Estimates from a network trained on simulations for possibly hypothetical materials

## Fm-3m LuS(100) on I-42d MgGeP2(110)
ML-r²SCAN+rVV10 with HSE06 band edges results
remark: this method failed a lab check
electron Schottky barrier: 0.95 eV

## monoclinic C₁₀H₄N₂S₄ (#14)
ML-r²SCAN+rVV10 results
me*: 4.4 m₀

## Hg0.625Cd0.375Te/Hg0.375Cd0.625Se0.5625Te0.4375 on CdTe(001)
ML-HSE06 + SOC results
remark: this method failed a lab check
valence band step from Hg₀.₃₇₅Cd₀.₆₂₅Se₀.₅₆₂₅Te₀.₄₃₇₅ to Hg₀.₆₂₅Cd₀.₃₇₅Te: 0.26 eV

## amorphous 58.2PbO-26.6Ta₂O₅-15.2HfO₂ (mol%)
ML-r2SCAN meta-GGA results
remark: a learned potential made the glass
static relative permittivity: 21.2

## tetragonal Co1 Ir3 Mn5 (#111)
ML-r2SCAN meta-GGA results
shear modulus μ: 98 GPa

## film of LaCu₂ on silicon(100)
ML-r2SCAN meta-GGA results
interfacial energy per unit area (γ_int): -0.51 J m-2

## P63/mmc Co(10-11) on Pmc21 AlInN2(100) [wurtzite (11-20)], fit 3
ML-r²SCAN+rVV10 with HSE06 band edges results
remark: this method failed a lab check
electron Schottky barrier: 0.61 eV

## Pd(O) alloy at 800 K
ML-r2SCAN meta-GGA results
segregation free energy at grain boundaries (ΔF_seg): -0.51 eV

## amorphous 73B₂O₃-27Al₂O₃ (mol%)
ML-r²SCAN with HSE06's shift results
remark: a learned potential made the glass; this method failed a lab check
estimated Tauc optical gap: 7.30 eV

## triclinic Al1 Co3 Ni1 Si3 (#1)
ML-r2SCAN meta-GGA results
estimated energy band gap: 0.00 eV

## monoclinic B6 Bi1 Ir2 S11 Sb1 (#4), (113̄) surface
ML-r²SCAN+rVV10 results
E_vac − E_VBM: 5.33 eV

## amorphous Ge₄₀Sb₂₂Te₁₈Se₂₀
ML-r²SCAN+rVV10 results
remark: a learned potential made the glass
formation energy per atom: 0.02 eV atom⁻¹

## Ga2SiTe (I-42d), (101) surface
ML-r2SCAN meta-GGA results
specific surface energy: 0.75 J m-2

## Bi4PtSb3 (R3m)
ML-r²SCAN+rVV10 results
shear modulus μ: 17.1 GPa

## cadmium telluride/Zn₀.₈₇₅Cd₀.₁₂₅S₀.₂₅Se₀.₇₅ heterojunction (substrate: GaAs(001))
ML-HSE06 + SOC results
remark: this method failed a lab check
valence band step from Zn₀.₈₇₅Cd₀.₁₂₅S₀.₂₅Se₀.₇₅ to CdTe: 1.48 eV

## NaNbCl₆ (2L)
ML-r²SCAN+rVV10 results
remark: this method failed a lab check
work of separation W_sep: 0.219 J m-2